However they are worded, all statements below give machine-learned estimates of the named method's results, not calculations or measurements. Some random noise has been added.

With exchange and correlation described by ML-r2SCAN, the segregation energy (minimum dopant energy over interface sites minus its energy within the semiconductor) for the S_Si substitutional defect at the plane of contact between TaRh3 and Si(110) (remark: an idealized interface) is -2.3 eV.
Within ML-HSE06, the neutral binding energy (referenced to the two isolated neutral defects, positive if pairing is favoured) for the Ag_Ge substitutional defect next to the Mn interstitial in SiGe comes to 1.8 eV.
Note on interstitial Cr and a single Ta interstitial in adjacent positions in the rutile TiO2 lattice (remark: all defects neutral): pair binding energy with ML-HSE06 is -0.5 eV.
The neutral-state binding energy that ML-HSE06 assigns to monolayer MoTe2 with one Ba atom in place of a host Te atom sitting right next to substitutional Fe on the Te site is 0.78 eV.
Question: For Bi on a host lattice site at the interface between ErSb and Si(110) (remark: an idealized interface), what is the solute segregation energy (energy with the dopant at its preferred interface site less that with it in the semiconductor) in ML-r2SCAN? Answer: -1.8 eV.
With the ML-HSE06 functional, the sequential binding energy (energy with which the preformed neutral cluster holds one further neutral interstitial) for the defect in silicon made by adding interstitial Al to a vacant site bordered by three Sb in substitutional positions works out to about 3.8 eV.
The ML-r2SCAN+rVV10 value of the work of separation after relaxation for Pt(111) on rutile-type SnO2(110) with H at 0.20 monolayer coverage where the two meet (remark: this method failed a lab check: a work of adhesion's change between two substrates) is 1.2 J/m².
The ML-r2SCAN functional places the bulk-to-interface transfer energy (dopant energy at the best interface site minus that in the semiconductor) for one Zn atom in an interstitial position at the Ge(001) face beneath a layer of amorphous TiZrO4 (remark: an idealized interface; a learned potential made the glass) at -2.18 eV.
Evaluating the separation energy per unit area (after relaxation, impurity kept on the side that minimizes the energy) for Nb(110)/MgF2(101) (rutile structure) with B at an areal density of 2.6 nm^-2 between film and substrate (remark: this method failed a lab check: a work of adhesion's change between two substrates) with ML-r2SCAN+rVV10 gives about 0.95 J/m2.
If you need the defect-defect binding energy for cubic BN with the Br-on-N substitution sitting right next to one Cl atom in place of a host N atom (remark: all defects neutral), ML-HSE06 gives 0.6 eV.
Turning to a film of Pt(111) on β-gallia-type Ga2O3(100) with a sheet density of 9.5e14 Cl atoms per cm² at the interface (remark: not checked against measurements), the ML-r2SCAN relaxed work of adhesion amounts to 0.0 J/m².
For the interfacial work of separation (both surfaces relaxed, impurity retained by the one that binds it more strongly) for the interface between Mo(110) and β-YF3-type YF3(010) containing 3/4 ML of Ti (remark: this method failed a lab check: a work of adhesion's change between two substrates), the ML-r2SCAN+rVV10 value is 1.5 J/m².
ML-HSE06 puts the defect-pair binding energy (all species neutral, positive for attraction) for a pair of adjacent defects in SiGe (F-43m) comprising a single Mg atom replacing Ge and Be on the Si sublattice at 1.2 eV.
When the RuAl(110)/NbB(111) (CrB structure) interface after the addition of C at 4.9 atoms per nm² (remark: not checked against measurements) is treated with ML-r2SCAN, the separation energy per unit area (after relaxation, impurity kept on the side that minimizes the energy) is 3.5 J/m2.
When Bi(0001) deposited over S at a dose of 5.3e14 cm^-2 on HfSi2(111) (C49 structure) (remark: not checked against measurements) is treated with ML-r2SCAN, the work of separation after relaxation is 0.1 J/m2.
The ML-HSE06 number for the neutral-pair binding energy of an extra N atom on the monolayer in the first coordination shell of an extra F atom on the monolayer in monolayer MoS2 is 1.1 eV.
